Surrogate-model predictions

Calculations on Cu in an interstitial position adjacent to H in an interstitial position in α-quartz germania with ML-estimated HSE06 (remark: shallow levels aren't counted) yield a (3+/2+) defect level above the top of the valence band of 0.63 eV. With ML-estimated HSE06, we obtain for Cd on Si's site next to interstitial F in diamond cubic Si (Fd-3m) a binding energy (energy cost of separating the pair) for Cd<sub>Si</sub><sup>-</sup> + F<sub>i</sub><sup>+</sup> -> (Cd<sub>Si</sub>–F<sub>i</sub>)<sup>0</sup> of 1.12 eV. With estimated HSE06, we obtain for Si on O's site next to a vacancy of Hf in monoclinic HfO2 (P21/c) a binding energy (energy cost of separating the pair) for Si<sub>O</sub><sup>4+</sup> + V<sub>Hf</sub><sup>4-</sup> -> (Si<sub>O</sub>–V<sub>Hf</sub>)<sup>0</sup> of 6.54 eV. With estimated HSE06, we obtain for a Cl-for-O substitution adjacent to a Ti-for-Sn substitution in rutile tin dioxide a binding energy (energy cost of separating the pair) for Cl<sub>O</sub><sup>+</sup> + Ti<sub>Sn</sub><sup>+</sup> -> (Cl<sub>O</sub>–Ti<sub>Sn</sub>)<sup>2+</sup> of 0.24 eV. With surrogate r2SCAN, we obtain for Zn hopping between interstitial positions in monoclinic zirconium dioxide (q = +2) a migration barrier of 2.15 eV. With ML-HSE06, we obtain for an O-for-As substitution adjacent to an Y-for-Ga substitution in GaAs (gallium arsenide) a binding energy (energy cost of separating the pair) for O<sub>As</sub><sup>-</sup> + Y<sub>Ga</sub><sup>0</sup> -> (O<sub>As</sub>–Y<sub>Ga</sub>)<sup>-</sup> of 1.14 eV. Calculations on a Mo-for-Sn substitution adjacent to a Mo-for-Sn substitution in α-tin monoxide (P4/nmm, #129) with ML-estimated HSE06 yield a binding energy (energy cost of separating the pair) for Fermi level in the middle of the gap of 0.11 eV. Calculations on a Li-for-B substitution adjacent to the B vacancy in cubic boron nitride with estimated HSE06 yield a binding energy (energy cost of separating the pair) for Li<sub>B</sub><sup>2-</sup> + V<sub>B</sub><sup>2-</sup> -> (Li<sub>B</sub>–V<sub>B</sub>)<sup>4-</sup> of -1.24 eV. With surrogate HSE06, we obtain for a Mg-for-In substitution adjacent to an Y-for-In substitution in InP (indium phosphide) a binding energy (energy cost of separating the pair) for Mg<sub>In</sub><sup>-</sup> + Y<sub>In</sub><sup>0</sup> -> (Mg<sub>In</sub>–Y<sub>In</sub>)<sup>-</sup> of 0 eV. With ML-predicted HSE06, we obtain for As hopping between interstitial positions in rhombohedral lithium tantalate (q = -1) a migration barrier of 0.72 eV. With ML-predicted HSE06, we obtain for a Cl-for-S substitution adjacent to Be in an interstitial position in zinc-blende ZnS (F-43m, #216) a binding energy (energy cost of separating the pair) for Fermi level in the middle of the gap of -0.97 eV. With ML-HSE06, we obtain for a N-for-O substitution adjacent to Be in an interstitial position in HfZrO<sub>4</sub> (HZO) (Pc, #7) (atomically ordered alloy) (remark: shallow levels aren't counted) a (+/-) defect level above the top of the valence band of 4.74 eV. With ML-predicted HSE06, we obtain for a Ge-for-Ga substitution adjacent to Co in an interstitial position in GaP (gallium phosphide) a binding energy (energy cost of separating the pair) for Ge<sub>Ga</sub><sup>+</sup> + Co<sub>i</sub><sup>+</sup> -> (Ge<sub>Ga</sub>–Co<sub>i</sub>)<sup>2+</sup> of -0.42 eV. With estimated HSE06, we obtain for Hf on In's site next to La on In's site in InGaZnO4 (P2/m) (an ordered alloy) a binding energy (energy cost of separating the pair) for Hf<sub>In</sub><sup>+</sup> + La<sub>In</sub><sup>0</sup> -> (Hf<sub>In</sub>–La<sub>In</sub>)<sup>+</sup> of 0.17 eV. With ML-predicted r2SCAN, we obtain for N hopping between interstitial positions in ZnO (zinc oxide) (q = +3) a migration barrier of 1.55 eV. Calculations on C on O's site next to a vacancy of Al in alpha-Al2O3 (R-3c) with ML-HSE06 (remark: shallow levels aren't counted) yield a (5+/3+) defect level above the top of the valence band of 1.12 eV.